orthorhombic La2ScSbO7 [No. 74] by ML-r2SCAN meta-GGA => clamped-ion dielectric permittivity ε(∞) 4.2
PbTi3O7 [P3m1] by ML-HSE06 hybrid DFT => clamped-ion dielectric permittivity ε(∞) 5.7
monoclinic SrNdInO4 [No. 14] by ML-r2SCAN meta-GGA => electronic contribution to the dielectric constant from r2SCAN 4.1
monoclinic CuZnCr2O8 [No. 12] by ML-HSE06 hybrid DFT => clamped-ion dielectric permittivity ε(∞) 4.2